The H interstitial in Cd₄Se₃S in P4̄3m, #215 was studied in an ML model of the study of a defect (r2SCAN, against HSE06's band edges) (remark: further charges may be stable), where its defect's formation energy in mid-gap, under the growth that favours it equals 1.17 eV.